Calculated results with some random noise added

At the approximate HSE06 hybrid DFT level, Ca on Zr's site next to a vacancy of O in monoclinic ZrO2 in P21/c (remark: the host may rearrange around Ca_Zr–v_O(+2); a lower state of Ca_Zr–v_O(+2) may be missing) shows a (+2/0) thermodynamic transition level below the conduction band edge of 4.59 eV.
According to approximate HSE06 hybrid DFT, the complex formed by H in an interstitial position and H in an interstitial position in cubic Y2O3 has a (0/−2) thermodynamic transition level below the conduction band edge of 1.85 eV.